compound, theory, remark, work of adhesion Wad for rigid separation [J/m2]
Hf₃Nb/amorphous Al₂O₃ stack, ML-DFT-r2SCAN, a learned potential made the glass, 3.92
NbZr/amorphous Al₂O₃ stack, ML-DFT-r2SCAN, a learned potential made the glass, 3.42
HfNi/amorphous Al₂O₃ stack, ML-DFT-r2SCAN, a learned potential made the glass, 3.08
"crystalline Ta₃PbC₄/amorphous Al₂O₃ stack, with 2 interfacial O atoms per nm²", ML-DFT-r2SCAN, a learned potential made the glass, 2.26
largely disordered PtNb/amorphous SiO₂ stack, ML-DFT-r2SCAN, a learned potential made the glass, 2.12
crystalline Nb3MoN4 on amorphous ZrO2, ML-DFT-r2SCAN, a learned potential made the glass, 2.33
"CrIr/amorphous Al₂O₃ stack, with 7 interfacial O atoms per nm²", ML-DFT-r2SCAN, a learned potential made the glass, 1.85
Bi3Ga on amorphous ZrO2, ML-DFT-r2SCAN, a learned potential made the glass, 0.37
Sn₃Ti/amorphous ZrO₂ stack, ML-DFT-r2SCAN, a learned potential made the glass, 1.13
Pt₃Sb/amorphous HfSiO₄ stack, ML-DFT-r2SCAN, a learned potential made the glass, 0.29
OsTa/amorphous SiO₂ stack, ML-DFT-r2SCAN, a learned potential made the glass, 2.10
La₃Pd/amorphous SiO₂ stack, ML-DFT-r2SCAN, a learned potential made the glass, 2.83
HfY/amorphous Al₂O₃ stack, ML-DFT-r2SCAN, a learned potential made the glass, 3.72
crystalline AlNb on amorphous Al2O3, ML-DFT-r2SCAN, a learned potential made the glass, 2.19
largely disordered Sr/amorphous HfSiO₄ stack, ML-DFT-r2SCAN, a learned potential made the glass, 2.89
crystalline HfNbC2 on amorphous ZrO2 with 2 O/nm² between them, ML-DFT-r2SCAN, a learned potential made the glass, 4.02